Surrogate-model predictions

| compound | method | remark | work of separation W_sep [J m-2] |
|---|---|---|---|
| Ba3GeO(010) grown on WO3(001) | ML-estimated r2SCAN+rVV10 | - | 1.64 |
| LiTl(110) grown on Pd20Te7(11-20) | ML-estimated r2SCAN+rVV10 | - | 1.88 |
| Pm-3m ErMg(100) on P-6m2 WC(10-10) | ML-estimated r2SCAN+rVV10 | - | 4.01 |
| Sr(111) in contact with rutile-type RuO2(110) | ML-estimated r2SCAN+rVV10 | this method has passed no lab check, and failed one on pairs that react | 3.36 |
| HfN(100) grown on CaI2(0001) | ML-estimated r2SCAN+rVV10 | this method failed a lab check: work of separation | 0.37 |
| Os(10-10) grown on Ba2NF(10-14) | ML-estimated r2SCAN+rVV10 | this method failed a lab check: work of separation | 2.07 |
| CsICl2(11-20) grown on LaOCl(001) | ML-estimated r2SCAN+rVV10 | - | 0.17 |
| Pmn21 WTe2(001) on Pnnm Pd2B(010) | ML-estimated r2SCAN+rVV10 | - | 1.02 |
| KYS2(10-14) grown on FeAs2(010) | ML-estimated r2SCAN+rVV10 | - | 0.38 |
| ZrS2(0001) grown on Sb2Te3(0001) | ML-estimated r2SCAN+rVV10 | - | 0.26 |
| TmAu(100) grown on LaNi2(100) | ML-estimated r2SCAN+rVV10 | - | 2.91 |
| CuZn(110) in contact with TaN-terminated ε-Fe2N-type Ta2N(11−21) | ML-estimated r2SCAN+rVV10 | this method has passed no lab check, and failed one on pairs that react | 3.1 |